- Os3Sc2Si (R-3m): ML-r²SCAN plasma energy 3.5 eV
- La2PtSi2 (C2/m): ML-r²SCAN plasma energy 2.1 eV
- Li6MoW5 (Immm): ML-r²SCAN plasma energy 4.0 eV
- Y7Ni2Pt2 (Imm2): ML-r²SCAN plasma energy 2.0 eV
- CeCr2Fe2In2Pt12 (I4mm): ML-r²SCAN plasma energy 2.6 eV
- Pd2Te2V (Ibam): ML-r²SCAN plasma energy 2.2 eV
- Sr5Al9 (P-1): ML-r²SCAN plasma energy 2.5 eV
- AuCa2CuPd2 (Ibam): ML-r²SCAN plasma energy 3.7 eV